## Cs7Pt13 in P-3m1, trigonal
ML-r²SCAN results
633 nm reflectance: 40.7 %